Machine-learning estimates, not calculations

crystal	space group	case	functional	remark	result
wurtzite GaN	P6_3mc	(Y(Ga) + N(i)) complex	ML-HSE06 hybrid DFT	-	binding energy (positive if they attract) (Y_Ga(0) + N_i(+1) → Y_Ga–N_i(+1)) 0.03 eV
diamond-cubic Ge	-	(As(Ge) + Cr(i)) complex	ML-HSE06 hybrid DFT	-	binding energy (positive if they attract) (Fermi level at the valence band's top) -0.29 eV
zinc-blende GaP	-	(Sr(Ga) + Cr(i)) complex	ML-predicted HSE06 hybrid DFT	-	binding energy (positive if they attract) (Sr_Ga(-1) + Cr_i(+1) → Sr_Ga–Cr_i(0)) 0.71 eV
bixbyite In2O3	-	(Ag(In) + Ga(In)) complex	surrogate HSE06 hybrid DFT	shallow levels aren't counted	transition level above valence band (0/-1) 1.19 eV
α-quartz O2Si	-	(Zn(Si) + Li(i)) complex	ML-HSE06 hybrid DFT	-	binding energy (positive if they attract) (Zn_Si(0) + Li_i(+1) → Zn_Si–Li_i(+1)) 0.66 eV
wurtzite AlN	P63mc	Se on N's site next to interstitial K	ML-predicted HSE06 hybrid DFT	shallow levels aren't counted	transition level above valence band (+2/+1) 4.62 eV
SrTiO3	I4/mcm	Ni migration by the interstitial mechanism, tetragonal, charge +2	ML-predicted HSE06 hybrid DFT	-	migration barrier 1.99 eV
CaF2	Fm-3m	(Ta(Ca) + H(i)) complex	estimated HSE06 hybrid DFT	shallow levels aren't counted	transition level above valence band (+4/+2) 3.62 eV
rutile O2Sn	-	(F(O) + La(Sn)) complex	ML-estimated HSE06 hybrid DFT	-	binding energy (positive if they attract) (F_O(+1) + La_Sn(0) → F_O–La_Sn(+1)) 0.65 eV
α-Al2O3	-	(Ta(Al) + Vac(Al)) complex	ML-estimated HSE06 hybrid DFT	shallow levels aren't counted	transition level below conduction band (0/-1) 6.88 eV
rhombohedral LaAlO3	R-3c	C on La's site next to F on O's site	ML-predicted HSE06 hybrid DFT	shallow levels aren't counted	transition level above valence band (+3/+2) 0.26 eV
Si	Fd-3m	Pd(i) diffusion, diamond-cubic, +2 charge state	estimated HSE06 hybrid DFT	-	migration barrier 0.65 eV
β-CSi	-	(Ge(Si) + Mn(i)) complex	estimated HSE06 hybrid DFT	-	binding energy (positive if they attract) (Ge_Si(0) + Mn_i(+2) → Ge_Si–Mn_i(+2)) -0.04 eV
m-HfO2	-	(As(Hf) + Na(i)) complex	ML-predicted HSE06 hybrid DFT	-	binding energy (positive if they attract) (As_Hf(+1) + Na_i(+1) → As_Hf–Na_i(+2)) 0.25 eV
ZrO2	P42/nmc	Ge migration by the interstitial mechanism, tetragonal, charge +4	estimated r2SCAN meta-GGA	-	migration barrier 2.26 eV
sinoite (N2OSi2)	-	(Be(Si) + Sc(Si)) complex	ML-predicted HSE06 hybrid DFT	-	binding energy (positive if they attract) (Be_Si(-2) + Sc_Si(-1) → Be_Si–Sc_Si(-3)) -1.35 eV
cubic Y2O3	Ia-3	As on O's site next to interstitial Cu	surrogate HSE06 hybrid DFT	-	binding energy (positive if they attract) (As_O(-1) + Cu_i(+1) → As_O–Cu_i(0)) 1.06 eV
cubic diamond (C)	-	(Ag(C) + Vac(C)) complex	ML-predicted HSE06 hybrid DFT	shallow levels aren't counted	transition level below conduction band (-2/-3) 1.1 eV
HfO4Zr	Pc	I(i) diffusion, ordered ferroelectric, -1 charge state	ML-r2SCAN meta-GGA	-	migration barrier 1.09 eV
hexagonal boron nitride	-	Zn substituting for B complexed with C substituting for B	ML-predicted HSE06 hybrid DFT	-	binding energy (positive if they attract) (Fermi level at the conduction band's bottom) 0.26 eV
beta-N4Si3	P6_3/m	(S(N) + Zn(Si)) complex	estimated HSE06 hybrid DFT	-	binding energy (positive if they attract) (between neutral defects) 5.51 eV
zircon-type O4SiZr	-	(Cl(O) + Li(i)) complex	ML-estimated HSE06 hybrid DFT	-	binding energy (positive if they attract) (Cl_O(+1) + Li_i(+1) → Cl_O–Li_i(+2)) -0.19 eV
ZB AsGa	-	(In(Ga) + Li(Ga)) complex	ML-predicted HSE06 hybrid DFT	-	binding energy (positive if they attract) (Fermi level at the valence band's top) 0.05 eV
rutile O2Ti	-	(As(Ti) + C(O)) complex	estimated HSE06 hybrid DFT	-	binding energy (positive if they attract) (As_Ti(-1) + C_O(-2) → As_Ti–C_O(-3)) 0.18 eV
β-Ga2O3	-	(Cl(i) + Mn(i)) complex	estimated HSE06 hybrid DFT	-	binding energy (positive if they attract) (between neutral defects) 0.89 eV
GaInO4Zn	P2/m	(Ba(Zn) + H(i)) complex, an ordered alloy	ML-predicted HSE06 hybrid DFT	shallow levels aren't counted	transition level above valence band (+2/+1) 0.2 eV
2H-MoS2	-	(Al(Mo) + C(S)) complex	ML-estimated HSE06 hybrid DFT	shallow levels aren't counted	transition level above valence band (-2/-3) 1.26 eV
hexagonal La2O3	-	(Ge(La) + Nb(La)) complex	ML-HSE06 hybrid DFT	shallow levels aren't counted	transition level above valence band (-3/-5) 5.24 eV
NiSi	Pnma	O migration by the vacancy mechanism, orthorhombic, on Ni's site, paired with a vacancy of Ni	ML-estimated r2SCAN meta-GGA	-	migration barrier 2.31 eV
zinc-blende AlAs	F-43m	(N(As) + Nb(Al)) complex	surrogate HSE06 hybrid DFT	shallow levels aren't counted	transition level below conduction band (+1/0) 1.22 eV
cubic O3Sc2	Ia-3	(Fe(Sc) + Ga(Sc)) complex	ML-estimated HSE06 hybrid DFT	shallow levels aren't counted	transition level above valence band (+3/+2) 0.03 eV
α-OSn	-	(I(O) + Cl(i)) complex	surrogate HSE06 hybrid DFT	shallow levels aren't counted	transition level above valence band (+2/0) 0.17 eV